However they are worded, all statements below give machine-learned estimates of the named method's results, not calculations or measurements. Some random noise has been added.

The value we adopt for the ML-estimated HSE association energy (energy cost of separating the pair) for neutral pair from neutral constituents of interstitial F next to interstitial Pd in diamond-cubic Ge (Fd-3m) is about 1.0 eV.
ML-estimated HSE predicts the E_bind for neutral pair from neutral constituents (isolated defects minus complex) for the Re-Ta pair (Re_Ge–Ta_Si) in zinc blende SiGe (an ordered alloy) to be 2.4 eV.
Applied to interstitial Co next to interstitial F in zinc-blende SiGe (F-43m, an ordered alloy), ML-estimated HSE gives the binding energy (positive if they attract) (between neutral defects) as 0.7 eV.
Next is a cluster of two Be and one Te substituted next to a vacancy in α-germanium, where ML-estimated HSE puts the cluster binding energy (isolated neutral vacancy and dopants minus the neutral cluster) at 3.8 eV.
Method: ML-estimated HSE; property: incremental binding energy (separate cluster and interstitial minus the combined complex, all neutral); structure: the complex formed when an extra Au atom between lattice sites joins the vacancy-dopant cluster Bi3V in diamond-cubic Ge (Fd-3m); value: 2.09 eV.
In the ML-estimated HSE description of a substitutional vanadium impurity at the Ge site adjacent to vanadium in an interstitial position in zinc-blende SiGe (F-43m, ordered arrangement of the alloy atoms), the binding energy (positive if they attract) (between neutral defects) is 1.7 eV.
Q: What is the ML-estimated HSE binding energy (positive if they attract) (between neutral defects) for the chromium-aluminum pair (Cr_Ge–Alᵢ) in α-germanium? A: 2.0 eV.
Going by ML-estimated HSE, the binding energy of the complex (positive if bound) for neutral pair from neutral constituents for N on Ge's site next to Ni on Ge's site in diamond-cubic Ge (Fd-3m) should be about 1.5 eV.
System: the Te2V complex in diamond-cubic Ge (Fd-3m); functional: ML-estimated HSE; total complex binding energy (summed formation energies of the neutral constituents minus that of the neutral cluster): 5.0 eV.
When the Cu_Ge–Ag_i complex in zinc blende SiGe (chemically ordered alloy) is treated with ML-estimated HSE, the complex binding energy for neutral pair from neutral constituents (positive if bound) is 1.3 eV.
For the Ru$_\text{i}$-Sc$_\text{i}$ associate in zinc-blende Si$_{0.5}$Ge$_{0.5}$ (ordered alloy phase), the binding energy (positive if they attract) (between neutral defects) at the ML-estimated HSE level of theory is 1.4 eV.
